# Properties predicted by machine learning for materials that may not exist (not calculations)

With ML-r2SCAN meta-GGA, we obtain for orthorhombic ZnB4ON4 in Cmc21 a predicted band gap of 4.69 eV.
Calculations on a Fm-3m ZrO2(110)/P3m1 CuScS2(11-20) stack with ML-r²SCAN+rVV10 (remark: this method failed a lab check) yield a work of separation of 1.50 J/m².
With ML-r²SCAN+rVV10, we obtain for LiNdOTe in P4/nmm a hole mass of 0.56 m_e.
With ML-r2SCAN meta-GGA, we obtain for the crystalline InTl/ZrO2 interface, interfacial oxygen 4.5 nm⁻² (remark: a learned potential made the glass) a unrelaxed work of separation of 2.54 J/m².
Calculations on the boron self-interstitial (B_{i}) in rhombohedral cadmium orthoborate (Cd3(BO3)2) in R-3c with ML-HSE06 hybrid DFT (remark: further charges may be stable) yield a transition level above valence band (0/-1) of 3.62 eV.
Calculations on glassy SiSrYON (24.5 at.% Si, 14.1 at.% Sr, 2.9 at.% Y, 40.3 at.% O and 18.1 at.% N) with ML-r2SCAN meta-GGA (remark: a learned potential made the glass) yield a predicted gap with tail states of 3.31 eV.
With ML-r²SCAN+U, we obtain for triclinic Li3NiMn3O8 (lithium nickel manganese oxide) in P-1 a hole mass of 3.06 m_e.
Calculations on orthorhombic La2Ni8As (lanthanum nickel arsenide) in Amm2 with ML-r2SCAN meta-GGA yield a shear modulus of 54 GPa.
Calculations on glassy SiLaON (25.2 at.% Si, 13 at.% La, 45.8 at.% O and 16.1 at.% N) with ML-r2SCAN meta-GGA (remark: a learned potential made the glass) yield a predicted gap with tail states of 3.41 eV.
Calculations on monoclinic CdZnSi2Sb4 in Pc with ML-r²SCAN+rVV10 yield a predicted band gap of 0.68 eV.
With an ML model of a dielectric-dependent hybrid+SOC, we obtain for the junction between PbTiO3 and CaHf0.75Sn0.25O3, (001) orientation, at the in-plane lattice constant of K0.5Ag0.5Ta0.75Sb0.25O3 (remark: this method failed a lab check) a hole barrier from the first layer into the second of 1.62 eV.
With ML-r²SCAN+U, we obtain for trigonal ZnCoGeO4 in P3 a mean electron effective mass of 0.34 m_e.
Calculations on Zr(0001) on PbO(001) (litharge structure) with ML-r²SCAN+rVV10 (remark: this method failed a lab check) yield a work of separation of 1.10 J/m².
With ML-HSE06 hybrid DFT, we obtain for monoclinic ThSiS4 in P21/c a predicted band gap of 3.15 eV.
Calculations on glassy ITZO (In:Sn:Zn = 56:22:22) with ML-r²SCAN+rVV10 (remark: a learned potential made the glass) yield a density of 6.62 g/cm³.
Calculations on 1T-TaSe2/single-layer phosphorene with ML-r²SCAN+rVV10 with HSE06 band edges (remark: this method failed a lab check) yield an electron barrier of 1.11 eV.